Machine-learning estimates (not simulated directly):

We ran ML-HSE06 on Cu2As2Se5 (space group C2/m, monoclinic) and found that its predicted band gap is 0.0 eV.
We ran ML-HSE06 on MnTe5H6C6N (space group Pccm, orthorhombic) and found that its predicted band gap is 0.3 eV.